Approximate values from a learned model

With ML-DFT (r2SCAN), we obtain for SnMgCuAu (space group R3m) an ε″ (interband, 2 eV) of 21.6.

Calculations on Ca3Pd2Ge3 (space group Cmcm) with ML-DFT (r2SCAN) yield an ε″ (interband, 2 eV) of 12.7.

With ML-DFT (r2SCAN), we obtain for ScTi₅CdSiSb₅ (space group P1, no. 1) an ε″ (interband, 2 eV) of 17.6.

Calculations on LaPt₃Si (space group P4mm, no. 99) with ML-DFT (r2SCAN) yield an ε″ (interband, 2 eV) of 17.6.

Calculations on Cu₂PdGa (space group Pmmn, no. 59) with ML-DFT (r2SCAN) yield an ε″ (interband, 2 eV) of 9.1.

Calculations on Pt₅GeSe₂ (space group I4/mmm, no. 139) with ML-r2SCAN+rVV10 yield an ε″ (interband, 2 eV) of 29.2.

Calculations on CoIr (space group C2/m, no. 12) with ML-DFT (r2SCAN) yield an ε″ (interband, 2 eV) of 37.1.

Calculations on HoPdZn (space group P6̄2m, no. 189) with ML-DFT (r2SCAN) yield an ε″ (interband, 2 eV) of 11.4.

Calculations on La5Si6Pt4Au20 (space group P4/mmm) with ML-DFT (r2SCAN) yield an ε″ (interband, 2 eV) of 14.8.

With ML-DFT (r2SCAN), we obtain for La₃Mg₃Pd₂Ag (space group P6̄2m, no. 189) an ε″ (interband, 2 eV) of 14.8.

With ML-DFT (r2SCAN), we obtain for CaSc₃O₆ (space group Cmc2₁, no. 36) an ε″ (interband, 2 eV) of 0.575.

With ML-DFT (r2SCAN), we obtain for AgZn13 (space group C2/m) an ε″ (interband, 2 eV) of 34.5.

Calculations on Ca₉In₃O₂ (space group P3̄m1, no. 164) with ML-DFT (r2SCAN) yield an ε″ (interband, 2 eV) of 13.7.

With ML-DFT (r2SCAN), we obtain for Ti3In4Fe3CuIr (space group P-43m) an ε″ (interband, 2 eV) of 19.0.

Calculations on Mg2Rh5InB2 (space group P4/mbm) with ML-DFT (r2SCAN) yield an ε″ (interband, 2 eV) of 16.0.

With ML-DFT (r2SCAN), we obtain for Na₂₁La₂Y (space group Fm3̄m, no. 225) an ε″ (interband, 2 eV) of 3.31.

With ML-DFT (r2SCAN), we obtain for UPtGa (space group P63/mmc) an ε″ (interband, 2 eV) of 22.4.

Calculations on PtZn₅ (space group P6/mmm, no. 191) with ML-DFT (r2SCAN) yield an ε″ (interband, 2 eV) of 19.4.

With ML-DFT (r2SCAN), we obtain for TiPd₂Zn₃ (space group P6/mmm, no. 191) an ε″ (interband, 2 eV) of 17.1.

With ML-DFT (r2SCAN), we obtain for ZrAg₂Mn₃ (space group P6/mmm, no. 191) an ε″ (interband, 2 eV) of 18.4.

With ML-DFT (r2SCAN), we obtain for Ca₄PrY₄Zn₂Au₂ (space group P3m1, no. 156) an ε″ (interband, 2 eV) of 13.2.

With ML-DFT (r2SCAN), we obtain for CuSiTe (space group Pmn2₁, no. 31) an ε″ (interband, 2 eV) of 11.1.

With ML-DFT (r2SCAN), we obtain for LaHfFeN (space group P4/nmm, no. 129) an ε″ (interband, 2 eV) of 14.6.

Calculations on Ca₁₂La₂Cu₃Si₉Au₄ (space group Fmm2, no. 42) with ML-DFT (r2SCAN) yield an ε″ (interband, 2 eV) of 15.5.

Calculations on SrTaPtRh (space group F4̄3m, no. 216) with ML-DFT (r2SCAN) yield an ε″ (interband, 2 eV) of 13.4.

With ML-r2SCAN+rVV10, we obtain for La₃As₂Se (space group P3̄m1, no. 164) an ε″ (interband, 2 eV) of 3.14.

Calculations on CoCu₄Ni₁₄Ir₂ (space group R3, no. 146) with ML-DFT (r2SCAN) yield an ε″ (interband, 2 eV) of 22.7.

Calculations on Zr₂SiAs₃ (space group Fmm2, no. 42) with ML-DFT (r2SCAN) yield an ε″ (interband, 2 eV) of 18.3.

Calculations on Sc₂PdSi₃ (space group P6/mmm, no. 191) with ML-DFT (r2SCAN) yield an ε″ (interband, 2 eV) of 22.3.

Calculations on Ca₅Zn₃ (space group P4̄2m, no. 111) with ML-DFT (r2SCAN) yield an ε″ (interband, 2 eV) of 5.78.

With ML-DFT (r2SCAN), we obtain for BaAu₃ (space group Pnma, no. 62) an ε″ (interband, 2 eV) of 12.4.

With ML-r2SCAN+rVV10, we obtain for BaRhSn₄ (space group Cmcm, no. 63) an ε″ (interband, 2 eV) of 19.2.